| Crystal | Space group | Theory | Intrinsic resistivity at 300 K [uOhm cm] |
|---|---|---|---|
| Al8 C10 Y3 Zr1 | R-3m | ML-r2SCAN meta-GGA | 33.6 |
| Ca2 Ge3 | Cmcm | ML-r2SCAN meta-GGA | 55 |
| C2 S2 Tl1 Zr3 | R-3m | ML-PBEsol + SOC | 34.5 |
| As4 Na1 Nb3 Sb4 Zr4 | R3m | ML-GGA-PBEsol | 66 |
| Au1 Zn1 | Pm-3m | ML-r2SCAN meta-GGA | 9.4 |
| S2 Sn3 Te1 | P-3m1 | ML-r2SCAN meta-GGA | 84 |
| Au1 Ba1 Sb1 | P4/mmm | ML-GGA-PBEsol | 57 |
| C2 Hf2 In1 Ti1 | P6_3/mmc | ML-r2SCAN meta-GGA | 15.1 |
| Hg2 In1 La1 Sc1 Y1 | P2_1/m | ML-r2SCAN meta-GGA | 112 |
| Co4 Si2 Zr3 | P-62m | ML-GGA-PBEsol | 80 |
| Ga1 Hf6 Pb1 | Fm-3m | ML-PBEsol + SOC | 69 |
| TaB2 | P6/mmm | ML-r2SCAN meta-GGA | 10.9 |